Estimated by a model fitted to DFT

Within surrogate r2SCAN+rVV10, a palladium(110)/lanthanum bismuthide (100) stack is found to have an interface separation energy of 2.59 J/m².
a TiRu(110)/Mo2GaC(10-10) stack was studied in surrogate r2SCAN+rVV10, where its interface separation energy equals 3.44 J/m².
a titanium aluminum carbide 312 (0001)/niobium carbide (100) stack was studied in surrogate r2SCAN+rVV10, where its interface separation energy equals 3.88 J/m².
Within surrogate r2SCAN+rVV10, a Zr3Te(110)/iron(110) stack is found to have an interface separation energy of 3.98 J/m².
an indium monotelluride (100)/titanium dioxide (110) (P42/mnm) stack was studied in surrogate r2SCAN+rVV10 (remark: this method failed a lab check: work of separation), where its interface separation energy equals 0.5 J/m².
a sodium yttrium sulfide (10-14)/Sr3Sn2O7(100) stack was studied in surrogate r2SCAN+rVV10, where its interface separation energy equals 1.46 J/m².
Within surrogate r2SCAN+rVV10, niobium(110)/orthorhombic perovskite-structured calcium stannate (001) (remark: this method failed a lab check: a work of adhesion's change between two substrates) is found to have a work of interfacial separation per unit area of 3.8 J/m².
Within surrogate r2SCAN+rVV10, a Gd3NbO7(010)/magnesium germanium nitride (010) stack is found to have an interface separation energy of 1.2 J/m².